Q: What does ML-r²SCAN with spin–orbit coupling give for AlB2N3 (space group Cmc21)?
A: The r2SCAN gap with the coupling is 5.56 eV.

Q: What does ML-r²SCAN with spin–orbit coupling give for Rb2NiP2 (space group Cmcm)?
A: The r2SCAN gap with the coupling is 0.80 eV.

Q: What does ML-r²SCAN with spin–orbit coupling give for PdSeS (space group P3m1)?
A: The r2SCAN gap with the coupling is 0.16 eV.

Q: What does ML-r²SCAN with spin–orbit coupling give for KLiSn2Te3 (space group P4/nmm)?
A: The r2SCAN gap with the coupling is 0.41 eV.

Q: What does ML-r²SCAN with spin–orbit coupling give for Ba2CdN2 (space group Cmc21)?
A: The r2SCAN gap with the coupling is 0.60 eV.

Q: What does ML-r²SCAN with spin–orbit coupling give for CuGa5S8 (space group P-42m)?
A: The r2SCAN gap with the coupling is 1.42 eV.

Task: estimate the ML-r²SCAN with spin–orbit coupling result for Cs3Zr6I11Cl10 (space group P-1).
Answer: r2SCAN gap with the coupling 0.75 eV

Task: estimate the ML-r²SCAN with spin–orbit coupling result for Y3LuO6 (space group Cmc21).
Answer: r2SCAN gap with the coupling 4.28 eV

Q: What does ML-r²SCAN with spin–orbit coupling give for Bi2SF4 (space group P42/mnm)?
A: The r2SCAN gap with the coupling is 1.24 eV.

Q: What does ML-r²SCAN with spin–orbit coupling give for Zn2MgCl6 (space group C2/c)?
A: The r2SCAN gap with the coupling is 4.87 eV.

Task: estimate the ML-r²SCAN with spin–orbit coupling result for GeAs4S7 (space group P-3m1).
Answer: r2SCAN gap with the coupling 0.67 eV

Q: What does ML-r²SCAN with spin–orbit coupling give for RbAgCaCl4 (space group P21/m)?
A: The r2SCAN gap with the coupling is 3.87 eV.

Task: estimate the ML-r²SCAN with spin–orbit coupling result for XePO3F (space group P21/c).
Answer: r2SCAN gap with the coupling 3.55 eV

Task: estimate the ML-r²SCAN with spin–orbit coupling result for Rb5AgSb2 (space group R-3m).
Answer: r2SCAN gap with the coupling 1.20 eV

Q: What does ML-r²SCAN with spin–orbit coupling give for TlLaO3 (space group P21)?
A: The r2SCAN gap with the coupling is 1.40 eV.

Task: estimate the ML-r²SCAN with spin–orbit coupling result for Cs2LaOs6O3Br15 (space group P-31c).
Answer: r2SCAN gap with the coupling 0.71 eV

Q: What does ML-r²SCAN with spin–orbit coupling give for SrBi2B4O10 (space group P-1)?
A: The r2SCAN gap with the coupling is 3.56 eV.

Q: What does ML-r²SCAN with spin–orbit coupling give for KNa2(OH)3 (space group P21/m)?
A: The r2SCAN gap with the coupling is 4.42 eV.

Task: estimate the ML-r²SCAN with spin–orbit coupling result for AgTa(AsO4)2 (space group C2/m).
Answer: r2SCAN gap with the coupling 2.38 eV

Q: What does ML-r²SCAN with spin–orbit coupling give for KYSeTe (space group R3m)?
A: The r2SCAN gap with the coupling is 1.57 eV.

Task: estimate the ML-r²SCAN with spin–orbit coupling result for Rb2BaO2 (space group P212121).
Answer: r2SCAN gap with the coupling 2.21 eV

Task: estimate the ML-r²SCAN with spin–orbit coupling result for C7H15NO10Pd (space group P-1).
Answer: r2SCAN gap with the coupling 2.41 eV

Q: What does ML-r²SCAN with spin–orbit coupling give for C9H8F7NSi (space group P-1)?
A: The r2SCAN gap with the coupling is 3.45 eV.

Task: estimate the ML-r²SCAN with spin–orbit coupling result for In3B2AsS5 (space group P-1).
Answer: r2SCAN gap with the coupling 1.32 eV